These calculated values have been blurred a little, so none is exact.

For diffusion of the Au_Ti-V_Ti complex in orthorhombic TiSi2 (Fddd, C54), we find the approximate r2SCAN 3D migration energy Em (upper bound) to be 4.59 eV.
For the pair binding energy (neutral defects, > 0 is attractive) for As on Ga's site next to Cu on Ga's site in zinc-blende GaAs (F-43m), the approximate HSE06 value is about 2.3 eV.
Based on approximate HSE06, the pair binding energy (Fermi level in the middle of the gap, > 0 is attractive) for a Si–C defect pair (Si_C–C_i) in 4H-SiC (P6_3mc) (remark: Si_C–C_i(+2) has rearranged away from the named sites) is estimated at about 2.6 eV.
With the approximate HSE06 functional, the transition level ε(0/-1) measured down from the CBM for a Ti–vacancy defect pair (Ti_Hf–V_Hf) in monoclinic HfO2 (remark: the host may rearrange around Ti_Hf–v_Hf(0); the host may rearrange around Ti_Hf–v_Hf(-1); Ti_Hf–v_Hf can rearrange into a lower defect) works out to 3.82 eV.
In the case of diffusion of the W_Nb-V_Nb complex in cubic Nb (Im-3m, bcc), the Eb (solute–vacancy, positive = attractive) from approximate r2SCAN is 0.11 eV.
The approximate r2SCAN activation energy for diffusion for diffusion of the Mg_Ir-V_Ir complex in cubic Ir (Fm-3m, fcc) is about 4.46 eV.
Estimated ΔE (substituting for Sb in bulk GaSb, relative to the main interface site) for Se substituting for Sb at the InAs/GaSb(001) heterointerface (incorporated dose: 1.33x10^14 at/cm2) (approximate HSE06): about 0.23 eV.
Note that the approximate r2SCAN Eb (solute–vacancy, positive = attractive) for diffusion of the Co_Ti-V_Ti complex in hexagonal Ti (P6_3/mmc, hcp) (remark: The search reached its limit of time before it had tried every likely hop, so a lower path is likelier than usual) is about 0.3 eV.
For a N–Ti defect pair (N_O–Ti_Hf) in zircon-type HfSiO4 (remark: N_O–Ti_Hf(+4) may not be converged; the host may rearrange around N_O–Ti_Hf(+4)), the pair binding energy (N_O^{+4} + Ti_Hf^{0} ⇌ (N_O-Ti_Hf)^{+4}, > 0 is attractive) at the approximate HSE06 level of theory is 1.4 eV.
This section concerns Ga for Ge in plane 4 (site 3, with 1 Ge and 3 Si as neighbours) at a contact of amorphous Ti0.50(Si,Ge)0.50 on Si0.5Ge0.5, sample 4, whose segregation energy E_seg from the bulk in approximate HSE06 (VASP, unrelaxed, k points: 2) is about -0.6 eV.
Approximate r²SCAN+rVV10 with HSE06 band edges | hexagonal MgTe(10-10) contacted by TiSi2(021) [Cmcm] (remark: this method failed a lab check: a barrier's change between two metals on one substrate) | electron injection barrier | about 1.4 eV
